Surrogate-model predictions

film of Ru₅Si₃(010) [Pbam] on AlGaN₂(100) [Pmc2₁] [wurtzite (11-20)] | ML-r2SCAN+rVV10 (remark: this method failed a lab check: work of separation) | ideal work of separation: 2.39 J/m²
film of Ta₄N₅(001) [I4/m] on Co(100) [Fm3̄m] | ML-r2SCAN+rVV10 | ideal work of separation: 2.66 J/m²
film of AlTi₄N₃(0001) [P6₃/mmc] on Ta₂N(0001) [P3̄1m] | ML-r2SCAN+rVV10 | ideal work of separation: 6.24 J/m²
film of TiSe(101̄0) [P6₃/mmc] on NbSe₃(001) [P2₁/m] | ML-r2SCAN+rVV10 | ideal work of separation: 0.88 J/m²
film of Pt₃Te₄(0001) [R3̄m] on CdS(101̄0) [P6₃mc] | ML-r2SCAN+rVV10 (remark: this method failed a lab check: work of separation) | ideal work of separation: 0.46 J/m²
Cmcm BaZnOS(010) on P4mm BaTiO3(100) | ML-r2SCAN+rVV10 | ideal work of separation: 0.63 J/m²
film of IrO₂(100) [P4₂/mnm] on SmSI(0001) [R3̄m] | ML-r2SCAN+rVV10 (remark: this method failed a lab check: work of separation) | ideal work of separation: 0.41 J/m²
film of KBrO₃(112̄0) [R3m] on KAuO₂(010) [Pmmm] | ML-r2SCAN+rVV10 | ideal work of separation: 0.34 J/m²
interface between Al₃Sc(111) and LiCl(001) | ML-r2SCAN+rVV10 (remark: this method failed a lab check: a work of adhesion's change between two substrates) | ideal work of separation: 0.33 J/m²
film of ZnIn₂Se₄(100) [I4̄] on NaBr(100) [Fm3̄m] | ML-r2SCAN+rVV10 | ideal work of separation: 0.16 J/m²
film of Ta₄N₅(001) [I4/m] on CaSO₄(010) [Cmcm] | ML-r2SCAN+rVV10 (remark: this method failed a lab check: work of separation) | ideal work of separation: 1.12 J/m²
film of CaO₂H₂(0001) [P3̄m1] on Li₂CeP₂(0001) [P3̄m1] | ML-r2SCAN+rVV10 | ideal work of separation: 0.52 J/m²
film of Cr₃C(011) [Pnma] on Pb(111) [Fm3̄m] | ML-r2SCAN+rVV10 | ideal work of separation: 2.65 J/m²
film of Ag₂BaSnSe₄(001) [I222] on Cs₂ZrCl₆(110) [Fm3̄m] | ML-r2SCAN+rVV10 | ideal work of separation: 0.17 J/m²
Pbcn AlTaO4(010) on Pmn21 Te2SO7(010) | ML-r2SCAN+rVV10 | ideal work of separation: 0.3 J/m²
interface between Zn(0001) and BeAl₂O₄(100) | ML-r2SCAN+rVV10 (remark: this method failed a lab check: a work of adhesion's change between two substrates) | ideal work of separation: 1.09 J/m²
film of HgF₂(111) [Fm3̄m] on BiO₂(111) [C2/c] | ML-r2SCAN+rVV10 | ideal work of separation: 1.26 J/m²
interface between Cd(0001) and CaMoO₄(001) | ML-r2SCAN+rVV10 (remark: this method failed a lab check: a work of adhesion's change between two substrates) | ideal work of separation: 0.38 J/m²
Fm-3m Ir(100) on Fm-3m SrF2(111) | ML-r2SCAN+rVV10 (remark: this method failed a lab check: work of separation) | ideal work of separation: 0.58 J/m²
film of PtSi(011) [Pnma] on YbHg(111) [Pm3̄m] | ML-r2SCAN+rVV10 | ideal work of separation: 2.33 J/m²
film of In(101) [I4/mmm] on MoB₂(101̄1) [R3̄m] | ML-r2SCAN+rVV10 | ideal work of separation: 2.63 J/m²
film of Ni(100) [Fm3̄m] on Mg₂Ge(111) [Fm3̄m] | ML-r2SCAN+rVV10 (remark: this method failed a lab check: work of separation) | ideal work of separation: 2.25 J/m²
film of CoSn₂(110) [I4/mcm] on Ti(0001) [P6₃/mmc] | ML-r2SCAN+rVV10 | ideal work of separation: 3.36 J/m²
film of DyH₂(111) [Fm3̄m] on ScB₂(101̄1) [P6/mmm] | ML-r2SCAN+rVV10 | ideal work of separation: 1.96 J/m²
Fm-3m Rh(100) on Fd-3m YRh2(110) | ML-r2SCAN+rVV10 | ideal work of separation: 4.06 J/m²
film of Tb(101̄0) [P6₃/mmc] on IrGe(001) [Pnma] | ML-r2SCAN+rVV10 | ideal work of separation: 4.03 J/m²
Fm-3m HoTe(100) on P4/nmm TaMoN(001) | ML-r2SCAN+rVV10 | ideal work of separation: 1.36 J/m²
film of VH₂(110) [Fm3̄m] on Ca₂Ga₂O₅(010) [Ima2] | ML-r2SCAN+rVV10 (remark: this method failed a lab check: work of separation) | ideal work of separation: 1.77 J/m²
film of AgCu₂PS₄(010) [Pmn2₁] on CsICl₂(011̄2) [R3̄m] | ML-r2SCAN+rVV10 | ideal work of separation: 0.29 J/m²
film of YPO₄(100) [I4₁/amd] on LiRhO₂(0001) [R3̄m] | ML-r2SCAN+rVV10 | ideal work of separation: 0.62 J/m²
film of LaPt₂(111) [Fd3̄m] on ErMg(111) [Pm3̄m] | ML-r2SCAN+rVV10 | ideal work of separation: 3.13 J/m²
film of Hf₃AlN(001) [Cmcm] on Sn(101) [I4₁/amd] | ML-r2SCAN+rVV10 | ideal work of separation: 2.5 J/m²